1. monoclinic Al4N2Te2S (space group C2/m), T/K = 300: ML-r²SCAN phonon thermal diffusivity Dph 6 mm²/s
2. monoclinic LaHfTaSn3GeO14 (space group Pm), T/K = 300: ML-r²SCAN phonon thermal diffusivity Dph 2.0 mm²/s
3. monoclinic GeMn2O4 (space group C2/m), T/K = 300: ML-r²SCAN phonon thermal diffusivity Dph 2.9 mm²/s
4. Ag3Sn2Si3C6 (space group I-43m), at 300 K: ML-r²SCAN phonon thermal diffusivity Dph 1.9 mm²/s
5. orthorhombic SrMnGeO5 (space group Cmce), T/K = 300: ML-r²SCAN phonon thermal diffusivity Dph 2.6 mm²/s
6. triclinic BaIr2O5 (space group P-1), T/K = 300: ML-r²SCAN phonon thermal diffusivity Dph 2.4 mm²/s
7. monoclinic MnBrCl (space group C2/m), T/K = 300: ML-r²SCAN+U+rVV10 phonon thermal diffusivity Dph 1.7 mm²/s
8. orthorhombic Sr2CuH2S4O12 (space group Fdd2), T/K = 300: ML-r²SCAN phonon thermal diffusivity Dph 0.6 mm²/s
9. triclinic MgMnW2O8 (space group P1), T/K = 300: ML-r²SCAN+U phonon thermal diffusivity Dph 1.4 mm²/s
10. trigonal Ca3Mg2Mn2Sb4 (space group P-3m1), T/K = 300: ML-r²SCAN+rVV10 phonon thermal diffusivity Dph 2.6 mm²/s
11. monoclinic Cu2MgGeTe2S2 (space group C2), T/K = 300: ML-r²SCAN phonon thermal diffusivity Dph 2.9 mm²/s
12. trigonal K2PtF6 (potassium hexafluoroplatinate) (space group P-3m1), T/K = 300: ML-r²SCAN phonon thermal diffusivity Dph 0.4 mm²/s
13. triclinic La4Zn2SbS3NCl4 (space group P-1), T/K = 300: ML-r²SCAN phonon thermal diffusivity Dph 0.8 mm²/s
14. orthorhombic Sm4O4Se3 (space group Amm2), T/K = 300: ML-r²SCAN phonon thermal diffusivity Dph 2.7 mm²/s
15. triclinic SrPbSiO4 (space group P-1), T/K = 300: ML-r²SCAN phonon thermal diffusivity Dph 1.0 mm²/s
16. tetragonal MgCo2S4 (magnesium cobalt sulfide) (space group I-42m), T/K = 300: ML-r²SCAN+rVV10 phonon thermal diffusivity Dph 9 mm²/s
17. monoclinic Zn4MnSe5 (space group Cm), T/K = 300: ML-r²SCAN phonon thermal diffusivity Dph 7 mm²/s
18. KTaWO6 (space group Ima2), at 300 K: ML-r²SCAN phonon thermal diffusivity Dph 0.8 mm²/s
19. tetragonal Sr4SnP4 (space group P42/nmc), T/K = 300: ML-r²SCAN+rVV10 phonon thermal diffusivity Dph 2.0 mm²/s
20. C12H11BrO4 (space group P-1), at 300 K: ML-r²SCAN phonon thermal diffusivity Dph 0.9 mm²/s
21. TaZnO4 (space group C2/m), at 300 K: ML-r²SCAN+U phonon thermal diffusivity Dph 2.1 mm²/s
22. monoclinic Ga2SbTe2SeI3 (space group C2/c), T/K = 300: ML-r²SCAN+rVV10 phonon thermal diffusivity Dph 0.5 mm²/s
23. BaCaTa2O7 (space group Immm), at 300 K: ML-r²SCAN phonon thermal diffusivity Dph 1.7 mm²/s
24. tetragonal Sr4OF6 (space group P42/nmc), T/K = 300: ML-r²SCAN phonon thermal diffusivity Dph 2.5 mm²/s